Na3BiNi2O6 [C2/m]; ML-r²SCAN; static permittivity: 9.8
Mg₃Ti₄V₂Co₆O₂₄ [C2/m]; ML-r2SCAN+U; bulk modulus: 171 GPa
TbFeS₃ [Pnma]; ML-r2SCAN+U; mean electron mass: 1.92 m_e
CaMn2F6 [P-31m], (10-11) surface; ML-r²SCAN; ionization energy: 5.54 eV
La₃Te [P6̄m2]; ML-r2SCAN+rVV10; estimated band gap: 0.00 eV
Ba₂ScF₂(100) slab [I4/mmm]; ML-r2SCAN+rVV10; surface energy: 0.49 J/m2
Ni₃Pa₂O₈ [C2/m]; ML-r2SCAN+U+rVV10 and HSE06; static permittivity: 12.9
LiLuS₂ [R3̄m]; ML-HSEsol; static permittivity: 17.4
C2/c Nb2O5(100) on F-43m InP(110); ML-r2SCAN+rVV10 with HSE06 band edges; valence offset (film less substrate): -2.84 eV
Al4O3 [R3m]; ML-r²SCAN; shear modulus: 62 GPa
Rb₉Mg₄Nb₆Sn₂Cl₃₉(130) slab [Cmc2₁], from the bulk band edges; ML-r2SCAN+rVV10; ionization energy: 4.90 eV
Eu₈ZnIn₇Bi₈ [Pnma]; ML-HSE06 with spin-orbit coupling; estimated band gap: 0.00 eV
BSeO₃·2H₂O [P2₁2₁2₁]; ML-r²SCAN; mean electron mass: 6.1 m_e
Ga₄N₂S₃ [Pnnm]; ML-r²SCAN; static permittivity: 10.1
Cs₃KBe₂Po₄ [Cc]; ML-r2SCAN+rVV10; energy of formation: -0.82 eV/atom
CsBaCa₂NbZn₃₀S₃₆ [C2/c], temperature: 300 K; ML-r2SCAN+rVV10; isotopically pure lattice thermal conductivity: 1.88 W/(m K)